ML-r²SCAN predicts that Pt2SeS [P-4m2, tetragonal] has a hole mass of 0.81 m_e. ML-r²SCAN gives MoRu on amorphous HfSiO4 (remark: a learned potential made the glass; this method failed a lab check) an effective work function of 4.30 eV. ML-r²SCAN predicts that Ti2MoHg [Fm-3m, cubic] has a resistivity at 300 K of 22.6 μΩ cm. ML-r²SCAN predicts that the (001) facet of Sr3Al2Zn2 [Immm, orthorhombic] has a work function of 2.24 eV. ML-r2SCAN+rVV10 with HSE06 band edges predicts that Cmce CoGe2(201) on Pna21 MgGeN2(010) (remark: this method failed a lab check) has an electron barrier of 1.76 eV. ML-r²SCAN predicts that AuIn4 [I4/mmm, tetragonal] has a bulk modulus of 52 GPa. ML-r2SCAN+rVV10 with HSE06 band edges gives Fd-3m ZrW2(111) on Fm-3m Cs2ZrCl6(100) (remark: this method failed a lab check) an electron barrier of 0.84 eV. ML-r2SCAN+U gives SeMnO4 [Pnc2, orthorhombic] an estimated band gap of 1.25 eV. ML-r²SCAN gives the (101) facet of SrZn2MoN4 [P41212, tetragonal] (from the bulk band edges) an ionization potential of 4.14 eV. ML-r2SCAN+rVV10 gives BaSr3MgTc2O17 [P-3m1, trigonal] an energy of formation of -1.93 eV per atom. ML-r2SCAN with HSE06 band edges predicts that arsenic at the antimony position (AsSb) in barium antimonate (BaSb2O6) [P-31m, trigonal] (under the most favorable growth conditions for the defect) (remark: further charges may be stable) has a formation energy with Fermi level in mid gap of 0.39 eV. ML-r2SCAN with hybrid band edges gives an a-Y0.8Al0.2O1.5 gate dielectric on Ge7Sn (remark: a learned potential made the glass; this method failed a lab check) an electron barrier of 3.11 eV. ML-r²SCAN gives Na2Sr(O2)2 [Ia-3, cubic] an estimated band gap of 2.91 eV. ML-r2SCAN+rVV10 predicts that Tl2ZnSiS4 [I-42m] has a hole mass of 0.66 m_e. ML-r²SCAN predicts that the (110) facet of MgZn [Pm-3m, cubic] has a work function of 3.98 eV. ML-r2SCAN with HSE06's shift predicts that non-crystalline indium-antimony-tellurium (5 at.% In, 23 at.% Sb and 72 at.% Te) (remark: a learned potential made the glass; this method failed a lab check) has an estimated Tauc gap of 0.59 eV. ML-r²SCAN gives C11H14BCoF4 [Cc, monoclinic] a shear modulus of 5.0 GPa. ML-r²SCAN predicts that amorphous Co96Ca4 oxide (remark: a learned potential made the glass) has a static dielectric constant of 13.7. ML-r2SCAN with HSE06's shift predicts that amorphous Fe60P40 oxide (remark: a learned potential made the glass; this method failed a lab check) has an estimated Tauc gap of 4.22 eV. ML-r²SCAN predicts that the (211) facet of LaErBi2O6 [Pmc21, orthorhombic] has a surface energy of 0.73 J/m². ML-HSE gives Pd3Pt [Cmmm, orthorhombic] an estimated band gap of 0.00 eV. ML-r²SCAN gives La3MgPd12 [P4/mmm, tetragonal] an estimated band gap of 0.00 eV. ML-r2SCAN+rVV10 gives the hafnium triselenide (001)/lanthanum yttrium oxide (100) interface (remark: this method failed a lab check) a work of separation of 0.39 J/m². ML-r2SCAN+rVV10 with HSE06 band edges gives a Gd2BiO2(101) contact to sodium selenide (111) (remark: this method failed a lab check; 4f levels left out) an electron barrier of 0.56 eV.